A fitted model's guesses for known or invented materials:

We ran ML-r²SCAN on V₃Mo₆Cr₂ [C2/m] and found that its formation energy with SOC is 0.02 eV/atom.
When phosphorus incorporated on the nitrogen sublattice (P_N) in AlN [P6₃mc] (growth conditions giving the lowest defect formation energy) is calculated with ML-r2SCAN with HSE06 band edges (remark: further charges may be stable), the charge-state +2 formation energy (EF at the VB maximum) is 1.20 eV.
When oxygen incorporated on the arsenic sublattice (O_As) in LaAs₂ [P2₁/c] (growth conditions giving the lowest defect formation energy) is calculated with ML-r2SCAN+rVV10 with HSE06 band edges (remark: further charges may be stable), the charge-state 0 formation energy (EF at the VB maximum) is 1.90 eV.
When LiDyO₂ [P2₁/c] is calculated with ML-r²SCAN, the centre of the most intense infrared absorption band is 302 cm^-1.
We ran ML-r2SCAN+U on NiZrSnO₆ [P1̄] and found that its F_vib including zero-point energy at 200 K is 63.1 meV per atom.
We ran ML-r2SCAN+rVV10 shifted to the HSE06 gap on RbBi₂Cl₇ [P1̄] and found that its optical absorption edge at 1 μm⁻¹ (direct transitions only) is 4.43 eV.
We ran ML-r2SCAN+rVV10 shifted to the HSE06 gap on CsTl₂AgF₄ [Cmcm] and found that its refractive index nc at 589 nm is 1.89.
We ran ML-r²SCAN on OsAl₃ [Cmcm] and found that its average sound velocity is 3.87 km s⁻¹.